MoSe2 monolayer/Rh (111) interface; ML-r2SCAN+rVV10 with HSE06 band edges (remark: this method failed a lab check); Schottky barrier Φ_n 0.9 eV
Hf4Ta2Pd3N3 [C2/c]; ML-r2SCAN; heat of formation -1.2 eV per atom